All results below come from a machine-learned surrogate that estimates what the named method would give; none is a calculation or measurement. Some random noise has been added.

Method: ML-HSE06; property: pair binding energy (neutral defects, positive means attraction); structure: Fe in an interstitial position next to a Se dopant on an O site in rutile titanium(IV) oxide (P4₂/mnm, tetragonal); value: 0.14 eV.
Our ML-HSE06 estimate of the neutral-interstitial binding energy for a single Sb4V defect in Si-I with one O atom in an interstitial position attached is 0.74 eV.
Based on ML-HSE06, the pairing energy for neutral pair from neutral constituents (positive if bound) for interstitial Al next to interstitial Cr in zinc-blende GaP (F-43m) is estimated at 0.8 eV.
For reference, the ML-HSE06 binding energy Eb for neutral pair from neutral constituents (positive = bound) for Hf on Ge's site next to Zn on Si's site in zinc-blende SiGe (F-43m, an ordered alloy) is 0.9 eV.
For an interstitial Ag atom at the interface that Si(001) forms with Hf3Ge2 (remark: an idealized interface), the ML-r²SCAN energy of segregation (dopant at the optimal interface site minus dopant in the semiconductor) is -1.70 eV.
Density functional theory with ML-HSE06 puts the complex binding energy for neutral defects (> 0 is attractive) for a Zr interstitial defect adjacent to a Bi-for-Ge substitution in zinc blende SiGe (F-43m, ordered alloy phase) at 0.29 eV.
Next is a layer of Cd(0001) on a substrate of FeSi-structured RhSi(001) with an amount of F equivalent to 2/3 ML sandwiched between them (remark: this method has passed no lab check, and failed one on pairs that react), where ML-r2SCAN+rVV10 puts the interfacial work of separation (both surfaces relaxed, impurity retained by the one that binds it more strongly) at 0.86 J m-2.
For the Zn_Si substitutional defect where Ti3Cu4 meets Si(110) (remark: an idealized interface), the ML-r²SCAN segregation energy (dopant energy at the best interface site minus that inside the semiconductor) is -1.4 eV.
The E_bind (neutral defects, energy released on pairing) obtained with ML-HSE06 for Sb on Ti's site next to interstitial Pd in rutile TiO2 (P42/mnm) is -0.4 eV.
